According to ML-r²SCAN, crystalline Ti3ZrN4 on amorphous Al2O3 with 4.5 O/nm² between them (remark: a learned potential made the glass) has an unrelaxed work of separation of 4.00 J/m².
According to ML-r²SCAN, the amorphous HfSiO4–crystalline TiZrC2 interface (remark: a learned potential made the glass) has an unrelaxed work of separation of 1.18 J/m².
According to ML-r²SCAN, the amorphous ZrO2–Al3Ir interface (remark: a learned potential made the glass) has an unrelaxed work of separation of 2.27 J/m².
According to ML-r²SCAN, crystalline Zr3TaN4 on amorphous HfO2 (remark: a learned potential made the glass) has an unrelaxed work of separation of 1.16 J/m².
At the ML-r²SCAN level, crystalline TiWN2 on amorphous HfO2 with 4.5 O/nm² between them (remark: a learned potential made the glass) shows an unrelaxed work of separation of 4.66 J/m².
At the ML-r²SCAN level, ZrY on amorphous HfSiO4 (remark: a learned potential made the glass) shows an unrelaxed work of separation of 2.90 J/m².
At the ML-r²SCAN level, the amorphous ZrO2–largely disordered LuW interface (remark: a learned potential made the glass) shows an unrelaxed work of separation of 4.92 J/m².
At the ML-r²SCAN level, the amorphous Al2O3–crystalline Zr3Tl interface (remark: a learned potential made the glass) shows an unrelaxed work of separation of 3.15 J/m².
At the ML-r²SCAN level, W3Mo on amorphous ZrO2 with 2 O/nm² between them (remark: a learned potential made the glass) shows an unrelaxed work of separation of 3.27 J/m².
According to ML-r²SCAN, the amorphous HfO2–CaSc interface (remark: a learned potential made the glass) has an unrelaxed work of separation of 3.35 J/m².
According to ML-r²SCAN, crystalline TaAlN2 on amorphous ZrO2 (remark: a learned potential made the glass) has an unrelaxed work of separation of 2.73 J/m².
At the ML-r²SCAN level, crystalline Ni3Ti on amorphous HfSiO4 with 7 O/nm² between them (remark: a learned potential made the glass) shows an unrelaxed work of separation of 2.40 J/m².
At the ML-r²SCAN level, largely disordered IrPb on amorphous HfSiO4 (remark: a learned potential made the glass) shows an unrelaxed work of separation of 0.38 J/m².
According to ML-r²SCAN, the amorphous HfO2–W3Ti interface (remark: a learned potential made the glass) has an unrelaxed work of separation of 3.39 J/m².
At the ML-r²SCAN level, the amorphous ZrO2–crystalline Sc interface (remark: a learned potential made the glass) shows an unrelaxed work of separation of 5.22 J/m².
At the ML-r²SCAN level, the amorphous Al2O3–crystalline TaZrN2 interface (remark: a learned potential made the glass) shows an unrelaxed work of separation of 1.06 J/m².
According to ML-r²SCAN, the amorphous HfO2–largely disordered Tl3Hf interface, interfacial oxygen 7 nm⁻² (remark: a learned potential made the glass) has an unrelaxed work of separation of 3.53 J/m².
At the ML-r²SCAN level, crystalline MoTiC2 on amorphous Al2O3 with 2 O/nm² between them (remark: a learned potential made the glass) shows an unrelaxed work of separation of 2.24 J/m².
According to ML-r²SCAN, the amorphous HfSiO4–Ni3Be interface (remark: a learned potential made the glass) has an unrelaxed work of separation of 1.38 J/m².
According to ML-r²SCAN, Cu3Nb on amorphous Al2O3 (remark: a learned potential made the glass) has an unrelaxed work of separation of 1.18 J/m².
At the ML-r²SCAN level, the amorphous SiO2–crystalline WZrTi2 interface (remark: a learned potential made the glass) shows an unrelaxed work of separation of 3.31 J/m².
At the ML-r²SCAN level, the amorphous HfO2–Al3Sr interface (remark: a learned potential made the glass) shows an unrelaxed work of separation of 1.93 J/m².
At the ML-r²SCAN level, the amorphous Al2O3–crystalline Bi3AlN4 interface (remark: a learned potential made the glass) shows an unrelaxed work of separation of 1.13 J/m².
At the ML-r²SCAN level, CaAl on amorphous HfO2 with 2 O/nm² between them (remark: a learned potential made the glass) shows an unrelaxed work of separation of 2.88 J/m².